{"compound": "Fe₂NiOF₅", "space_group": "P1̄, No. 2", "method": "ML-r²SCAN+U+rVV10", "mean electron mass [m_e]": 20.6}
{"compound": "C₁₃H₁₄F₂N₆O₂", "space_group": "P1̄, No. 2", "method": "ML-r²SCAN+rVV10", "mean electron mass [m_e]": 7.7}
{"compound": "platinum tetrafluoride", "space_group": "P4₂/mnm, No. 136", "method": "ML-r²SCAN+U+rVV10", "mean electron mass [m_e]": 1.89}
{"compound": "CsErO₂", "space_group": "R3̄m, No. 166", "method": "ML-r2SCAN meta-GGA", "mean electron mass [m_e]": 0.50}
{"compound": "Rb₃PuO₄", "space_group": "P2/c, No. 13", "method": "ML-r2SCAN meta-GGA", "mean electron mass [m_e]": 19.6}
{"compound": "Bi₃Ga₈Mn₃O₂₀", "space_group": "P1̄, No. 2", "method": "ML-r²SCAN+U", "mean electron mass [m_e]": 2.52}
{"compound": "Rb₃Rh₂H₉", "space_group": "P6₃/mmc, No. 194", "method": "ML-r2SCAN meta-GGA", "mean electron mass [m_e]": 1.41}
{"compound": "ZnGeF6", "space_group": "R-3", "method": "ML-r2SCAN meta-GGA", "mean electron mass [m_e]": 0.53}
{"compound": "Li₃NiF₆", "space_group": "P2₁/c, No. 14", "method": "ML-r²SCAN+U", "mean electron mass [m_e]": 13.5}
{"compound": "Mg₂NiTa₂O₈", "space_group": "C2/c, No. 15", "method": "ML-r²SCAN+U", "mean electron mass [m_e]": 5.2}
{"compound": "GaAl7As8", "space_group": "Cm", "method": "ML-HSE06 with spin-orbit coupling where it matters, over all directions", "mean electron mass [m_e]": 0.33}
{"compound": "Li₂MgW₂O₈", "space_group": "P1̄, No. 2", "method": "ML-r2SCAN meta-GGA", "mean electron mass [m_e]": 5.2}